Calculated results with some random noise added

{"formula": "Al2O3", "case": "Mn_int in charge state 0, θ-phase, unpaired electrons: 3", "xc": "approximate r2SCAN", "kinetic barrier to long-range diffusion (along [0 1 0]) [eV]": 0.35}
{"formula": "monoclinic HfO2", "sg": "P21/c", "case": "first-neighbour pair formed by Sr on the Hf sublattice and an interstitial Cu atom", "xc": "approximate HSE06", "remark": "the host may rearrange around Sr_Hf–Cu_i(-3)", "E(-1/-3) − E_VBM [eV]": 5.33}
{"formula": "alpha-GaN", "case": "Li_i interstitial beside P at a N site", "xc": "approximate HSE06", "complex binding energy for total charge +1 [eV]": -0.14}
{"formula": "wurtzite AlN", "case": "S on N's site next to interstitial N", "xc": "approximate HSE06", "energy gain upon S_N(+1) + N_i(-1) → S_N–N_i(0) [eV]": 0.72}
{"formula": "4H-SiC", "case": "N at a site normally held by C directly beside the V_C defect", "xc": "approximate HSE06", "binding energy with pair and constituents neutral [eV]": 1.46}
{"formula": "Hf0.5Zr0.5O2 in hafnia's polar orthorhombic form, with Hf and Zr in alternate (001) planes", "case": "nearest-neighbour configuration of Ta at a site normally held by Hf and an empty Zr lattice site", "xc": "approximate HSE06", "remark": "some electrons of Ta_Hf–v_Zr(-7) may be the host's own; Ta_Hf–v_Zr(-7) may not be converged; Ta_Hf–v_Zr can rearrange into a lower defect", "transition level for -4/-7 relative to the VBM [eV]": 5.44}
{"formula": "beta-Ga2O3", "sg": "C2/m", "case": "Hf_Ga-V_O pair", "xc": "approximate HSE06", "remark": "Hf_Ga–v_O(+3) has rearranged away from the named sites", "pair binding energy for a Fermi level at mid-gap [eV]": -1.21}
{"formula": "silicon", "case": "1NN complex of the C_i defect with the As_Si substitutional defect", "xc": "approximate HSE06", "equilibrium binding energy at the conduction band's bottom [eV]": 1.08}
{"formula": "A-La2O3", "case": "Si_La substitutional defect with an empty La lattice site as its nearest neighbour", "xc": "approximate HSE06", "remark": "the host may rearrange around Si_La–v_La(-4); Si_La–v_La(-4) may not be converged; Si_La–v_La can rearrange into a lower defect", "-2/-4 ionization level above the VBM [eV]": 4.87}
{"formula": "monoclinic ZrO2", "sg": "P21/c", "case": "Ga on the Zr sublattice next to the Al_Zr substitutional defect", "xc": "approximate HSE06", "remark": "the host may rearrange around Al_Zr–Ga_Zr(+2); the host may rearrange around Al_Zr–Ga_Zr(+1)", "ε(+2/+1) above the valence band maximum [eV]": 0.23}
{"formula": "alpha-quartz SiO2", "sg": "P3221", "case": "S on O's site next to interstitial K", "xc": "approximate HSE06", "remark": "the host may rearrange around S_O–K_i(0)", "charge-neutral pair binding energy [eV]": -0.13}
{"formula": "cubic InP", "sg": "F-43m", "case": "Be at a site normally held by In adjacent to Sn at a site normally held by In", "xc": "approximate HSE06", "binding energy (Fermi level at mid-gap) [eV]": 0.1}
{"formula": "bixbyite In2O3", "case": "Al substituting for In adjacent to substitutional Si on the In site", "xc": "approximate HSE06", "E_B (neutral) [eV]": 0.16}
{"formula": "β-Si3N4", "sg": "P63/m", "case": "nearest-neighbor pair of an Al_Si substitution and substitutional Al on the Si sublattice", "xc": "approximate HSE06", "binding energy (positive if they attract) (Al_Si(-1) + Al_Si(0) → Al_Si–Al_Si(-1)) [eV]": 0.45}
{"formula": "Si2N2O", "sg": "Cmc21", "case": "Al on Si's site next to Al on Si's site", "xc": "approximate HSE06", "position of the -1/-2 level above the VBM [eV]": 2}
{"formula": "zinc-blende ZnS", "case": "V_Zn vacancy", "xc": "approximate HSE06", "remark": "the host may rearrange around v_Zn(+1)", "ε(+1/0) above the valence band maximum [eV]": 0.13}